# A fitted model's guesses for real and hypothetical materials

Within ML-r2SCAN+rVV10, DySc2BeGa2Co (Cmcm) is found to have a ΔE_f of -0.51 eV/atom.
Within ML-r2SCAN+rVV10, R-3m SnSb2Te4(0001) on I4/mmm Ba2ZnN2(101) (remark: this method failed a lab check) is found to have a work of separation of 0.58 J/m2.
Within ML-r2SCAN+rVV10, H13C24Br3N2O5 (P-1) is found to have an electron band mass of 8.7 mₑ.
Fe(110) bonded to YPO4(100) was studied in ML-r2SCAN+rVV10 with HSE06 band edges, where its E_c − E_F at the interface equals 3.46 eV.
tetragonal ZnP2(001) covered by cubic CoSi(110) was studied in ML-r2SCAN+rVV10 (remark: this method failed a lab check), where its work of separation equals 1.30 J/m2.
Within ML-r2SCAN+rVV10, the (031) surface plane of B6AsP5 (C222) is found to have a VBM depth below vacuum of 5.59 eV.
A copper-on-zirconium antisite in Cu2CdZrSe4 (Pmn2_1) was studied in ML-HSE06 (remark: further charges may be stable), where its (0/−) acceptor level above the valence band equals 0.38 eV.
Mg2Ti2SnSbN2 (P-6m2) was studied in ML-PBEsol, where its incompressibility equals 108 GPa.